Predictions of a model fitted to DFT for real and hypothetical materials (not calculations).

Calculations on Ca$_9$Ge$_3$O$_2$ (#2) with ML-r2SCAN meta-GGA yield an isotope-pure κ$_{ph}$ at T = 300 K, averaged over directions (BTE, r2SCAN) of 1.80 W/mK.
Calculations on the (100) surface of KTlRe$_2$O$_8$ (#2) with ML-r2SCAN meta-GGA yield an ionization potential of 6.88 eV.